As a reference point, ZrS0.32Se1.68 has an ML-estimated ionization energy of 6.03 eV.